ML-r2SCAN+rVV10 gives the 1L GeSe/Ta(100) interface an unrelaxed interfacial cleavage energy of 5.36 J/m2.
ML-r2SCAN+rVV10 predicts that the 1L Bi₂Te₃/Sn(101) interface has an unrelaxed interfacial cleavage energy of 0.41 J/m2.
ML-r2SCAN+rVV10 predicts that monolayer HfS2 on Mg(10-10) has an unrelaxed interfacial cleavage energy of 0.83 J/m2.
ML-r2SCAN+rVV10 predicts that the 1L SnO/TaSe₂ interface has an unrelaxed interfacial cleavage energy of 0.25 J/m2.
ML-r2SCAN+rVV10 predicts that the 1L GaTe/PtTe₂ interface has an unrelaxed interfacial cleavage energy of 0.24 J/m2.
ML-r2SCAN+rVV10 gives monolayer MoSi2N4 on Pd(111) an unrelaxed interfacial cleavage energy of 0.61 J/m2.
ML-r2SCAN+rVV10 predicts that monolayer HfS2 on VN(100) has an unrelaxed interfacial cleavage energy of 0.75 J/m2.
ML-r2SCAN+rVV10 gives the 1L GeS/IrTe₂ interface an unrelaxed interfacial cleavage energy of 0.34 J/m2.
ML-r2SCAN+rVV10 gives the 1L BiOCl/W(110) interface an unrelaxed interfacial cleavage energy of 0.63 J/m2.
ML-r2SCAN+rVV10 gives the 1L MoTe₂/HfTe₂ interface an unrelaxed interfacial cleavage energy of 0.27 J/m2.
ML-r2SCAN+rVV10 predicts that the 1L PdS₂/Cu(110) interface has an unrelaxed interfacial cleavage energy of 1.32 J/m2.
ML-r2SCAN+rVV10 predicts that the 1L HfS₂/Cu(100) interface has an unrelaxed interfacial cleavage energy of 1.08 J/m2.
ML-r2SCAN+rVV10 gives the 1L HfS₂/Rh(100) interface an unrelaxed interfacial cleavage energy of 2.02 J/m2.
ML-r2SCAN+rVV10 gives the 1L SnSe₂/Pd(111) interface an unrelaxed interfacial cleavage energy of 2.02 J/m2.
ML-r2SCAN+rVV10 gives the 1L BiOCl/NbC(100) interface an unrelaxed interfacial cleavage energy of 0.46 J/m2.
ML-r2SCAN+rVV10 gives the 1L arsenene/NiAl(110) interface an unrelaxed interfacial cleavage energy of 1.11 J/m2.